Machine-learning estimates, not calculations

formula	theory	remark	work of separation per unit area [J/m2]
cubic NdZn(110) on a cubic PbTe(110) substrate	estimated r2SCAN+rVV10	this method failed a lab check: work of separation	1.39